# Neural-network predictions for materials that may not exist (not first-principles results)

a-Al0.45Si0.43Sr0.12OxNy (N/(N+O) = 0.08) by an ML model of a learned potential → density 2.85 g/cm³
amorphous S90Al6La4 oxide by an ML model of a learned potential → density 2.96 g/cm³
amorphous Si72La20Ta8 oxide by an ML model of a learned potential → density 3.45 g/cm³
a-As14Ga63Sb17Te6 by an ML model of a learned potential → density 5.12 g/cm³
a-As45Ge16Se3Te36 by an ML model of a learned potential → density 5.02 g/cm³
a-Y2O3-SiO2 (37 mol% Y2O3, balance SiO2) by an ML model of a learned potential → density 4.00 g/cm³
a-As51Ge6Te43 by an ML model of a learned potential → density 5.18 g/cm³
a-SiO2-Al2O3-Ta2O5 (18.9 mol% Al2O3 and 6.9 mol% Ta2O5, balance SiO2) by an ML model of a learned potential → density 2.89 g/cm³
amorphous Si91Ti7Y2 oxide by an ML model of a learned potential → density 2.24 g/cm³
amorphous Si87La13 oxynitride with 40% N by an ML model of a learned potential → density 3.24 g/cm³
amorphous Si89Al11 oxynitride with 35% N by an ML model of a learned potential → density 2.61 g/cm³
amorphous Ge35As37S15Te13 by an ML model of a learned potential → density 4.61 g/cm³
a-Ge42S16Se15Si27 by an ML model of a learned potential → density 3.83 g/cm³
amorphous Al71Y22Si7 oxide by an ML model of a learned potential → density 3.47 g/cm³
a-Ge7S72Sb6Si15 by an ML model of a learned potential → density 2.17 g/cm³
a-Si27Te73 by an ML model of a learned potential → density 4.47 g/cm³
a-Sc2O3-Y2O3-SiO2-MgO (27.6 mol% SiO2, 26.8 mol% Y2O3 and 9.8 mol% MgO, balance Sc2O3) by an ML model of a learned potential → density 4.10 g/cm³
amorphous Ta59Mg22Al10La9 oxide by an ML model of a learned potential → density 6.09 g/cm³
a-As42S30Se16Si12 by an ML model of a learned potential → density 3.20 g/cm³
amorphous Si61La29Ta10 oxide by an ML model of a learned potential → density 4.05 g/cm³
a-S13Sb13Se74 by an ML model of a learned potential → density 4.26 g/cm³
a-Si0.51Y0.32Al0.17OxNy (N/(N+O) = 0.38) by an ML model of a learned potential → density 3.70 g/cm³
a-SiO2-Ta2O5-La2O3-TiO2 (27.8 mol% Ta2O5, 7.9 mol% TiO2 and 4.6 mol% La2O3, balance SiO2) by an ML model of a learned potential → density 4.62 g/cm³
amorphous Sb47Ta42Sr11 oxynitride with 18% N by an ML model of a learned potential → density 6.02 g/cm³